Machine-learning estimates for possibly hypothetical materials (not first-principles results)

Cu2BiTaO6 in R3
functional: ML-r2SCAN+U
T_D: 345 K

RhMgF5 in C2/c
functional: ML-r2SCAN+rVV10
T_D: 418 K

Y3NdS6 in P21/m
functional: ML-DFT-r2SCAN
T_D: 342 K

ScHfAu2Ga2 in P-6m2
functional: ML-DFT-r2SCAN
T_D: 285 K